Predictions of a model fitted to DFT for materials that may not exist (not first-principles results)

ML-r2SCAN predicts that ZnO(0001) with a Mo₂N overlayer has an interface energy of 0.21 J/m².

ML-r2SCAN predicts that AuCu3 on InP(110) has an interface energy of 0.83 J/m².

ML-r2SCAN predicts that N-terminated diamond(100) with a Pd₂Ge overlayer has an interface energy of 4.30 J/m².

ML-r2SCAN predicts that Yb on AlAs(001) has an interface energy of -1.69 J/m².

ML-r2SCAN predicts that VP on GaN(000-1) has an interface energy of 1.40 J/m².

ML-r2SCAN gives ScIr2 on β-Ga2O3(100) an interface energy of -1.34 J/m².

ML-r2SCAN gives WSi2 on CdTe(001) an interface energy of 2.06 J/m².

ML-r2SCAN gives GaSb(110) with a RhSi overlayer an interface energy of 0.92 J/m².